Crystal	Symmetry	System	Method	Remark	Result
Ba$_{12}$Be$_{3}$N$_{2}$O$_{18}$Zr$_{3}$	No. 2	-	an ML model of an optimally tuned hybrid	-	predicted band gap 3.4 eV
Fddd Sc2S3(001) on P4/nmm ThOTe(001)	-	-	ML-r2SCAN+rVV10	this method failed a lab check	work of separation 0.4 J/m²
germanium-arsenic glass (20 at.% Ge and 80 at.% As)	-	-	ML-r2SCAN with HSE06's shift	a learned potential made the glass; this method failed a lab check	predicted Tauc gap 0.9 eV
single-layer ZrSe$_{2}$ supported on Nb$_{2}$CS$_{2}$	-	-	ML-r2SCAN+rVV10	-	unrelaxed work of separation 0.3 J/m²
KRb2FeO3	Pnma	(100) surface, from the bulk band edges	ML-r2SCAN+U	-	ionization potential 2.7 eV
Rh2MnSi	I4/mmm	-	ML-DFT-r2SCAN	-	predicted band gap 0.0 eV
As$_{2}$NSr$_{6}$	No. 14	-	ML-DFT-r2SCAN	-	resistivity at 300 K 116 μΩ cm
Al$_{18}$O$_{48}$SiSr$_{9}$WZn$_{3}$	No. 1	-	ML-r2SCAN+U	-	hole mass 20 m_e